Calculated results with some random noise added

- sapphire (Al<sub>2</sub>O<sub>3</sub>), Al-site Si adjacent to Al-site Ga: approximate HSE06 (remark: some electrons of Ga_Al–Si_Al(-3) may be the host's own) (1−/3−) thermodynamic transition level above the valence band edge 7.24 eV
- diamond cubic Si [Fd-3m], B on Si's site next to interstitial Cr: approximate HSE06 (1+/0) thermodynamic transition level above the valence band edge 0.35 eV
- HfO2 [Pca21], Ti on Hf's site next to Zr on Hf's site: approximate HSE06 complex binding energy for Ti<sub>Hf</sub><sup>1-</sup> + Zr<sub>Hf</sub><sup>0</sup> → (Ti<sub>Hf</sub>–Zr<sub>Hf</sub>)<sup>1-</sup> (energy cost of separating the pair) -0.33 eV
- 4H-SiC [P63mc], B on C's site next to O on C's site: approximate HSE06 complex binding energy for B<sub>C</sub><sup>1-</sup> + O<sub>C</sub><sup>1+</sup> → (B<sub>C</sub>–O<sub>C</sub>)<sup>0</sup> (energy cost of separating the pair) 0.39 eV